tetragonal YNd(TaO4)2 (space group I-4m2); ML-r2SCAN; largest shear thickness coupling k2: 0.2 %